Values estimated by a neural network.

ML-r²SCAN+rVV10 with HSE06 band edges gives P6/mmm ThNi2(10-10) on Pnma Sb2Se3(100) (remark: this method failed a lab check) an electron barrier of 0.60 eV.

ML-r²SCAN+rVV10 with HSE06 band edges predicts that cubic Ta₃Al₂C(100)/cubic lead telluride (111) (remark: this method failed a lab check) has an electron barrier of -0.33 eV.

ML-r²SCAN+rVV10 with HSE06 band edges gives fcc rhodium(111)/trigonal hafnium disulfide (0001) (remark: this method failed a lab check) an electron barrier of 0.32 eV.

ML-r²SCAN+rVV10 with HSE06 band edges gives C2/m Ni3Sn4(100) on Fm-3m MgS(100), fit 2 (remark: this method failed a lab check) an electron barrier of 1.38 eV.